# Machine-learning estimates (not first-principles results)

ML-r2SCAN, quasi-harmonic to first order run on MnCrO2 [C2/m] finished: average linear CTE at 300 K (r2SCAN) = 8.6 10⁻⁶/K
ML-r2SCAN, quasi-harmonic to first order run on Be6TiMn2O12 [P-1] finished: average linear CTE at 300 K (r2SCAN) = 4.4 10⁻⁶/K
ML-r²SCAN run on WC [P-6m2] finished: orientation-averaged linear expansion coefficient α(300 K) = 3.6 10⁻⁶/K
ML-r2SCAN, quasi-harmonic to first order run on RhTaMoO7 [P21212] finished: average linear CTE at 300 K (r2SCAN) = 4.3 10⁻⁶/K
ML-r2SCAN, quasi-harmonic to first order run on Ti5CIn4 [R-3m] finished: average linear CTE at 300 K (r2SCAN) = 10.0 10⁻⁶/K
ML-r2SCAN, quasi-harmonic to first order run on BaSrO3 [Pm-3m] finished: average linear CTE at 300 K (r2SCAN) = 19.7 10⁻⁶/K
ML-r2SCAN, quasi-harmonic to first order run on Fe2MoF [Fm-3m] finished: average linear CTE at 300 K (r2SCAN) = 13.8 10⁻⁶/K
ML-r²SCAN run on Ti6Sn3BiB3O21 [P21] finished: orientation-averaged linear expansion coefficient α(300 K) = 6.0 10⁻⁶/K
ML-r²SCAN run on TiTaC2 [P4/mmm] finished: orientation-averaged linear expansion coefficient α(300 K) = 5.8 10⁻⁶/K
ML-r2SCAN, quasi-harmonic to first order run on VPt7 [Fm-3m] finished: average linear CTE at 300 K (r2SCAN) = 9.5 10⁻⁶/K
ML-r2SCAN, quasi-harmonic to first order run on CeAsO4 [P21/c] finished: average linear CTE at 300 K (r2SCAN) = 8.1 10⁻⁶/K
ML-r2SCAN+rVV10, quasi-harmonic to first order run on BaCa2O3 [P21/m] finished: average linear CTE at 300 K (r2SCAN) = 12.9 10⁻⁶/K